Values estimated by a neural network for materials that may not exist (not first-principles results):

Crystal, Symmetry, Case, Functional, Remark, Result
6H-SiC (000-1)/Yb interface, -, -, ML-r²SCAN with HSE06 band edges, this method failed a lab check, electron barrier 2.00 eV
tetragonal BaBiCs, No. 129, Si_Cs defect, ML-r²SCAN+rVV10 with HSE06 band edges, further charges may be stable, transition level above valence band (+1/0) 0.93 eV